SnAl₄O₇ (space group Pmn2₁); ML-DFT-r2SCAN; Tr(κL)/3 of the isotopically pure material at 300 K (BTE, r2SCAN functional) 7.1 W/m·K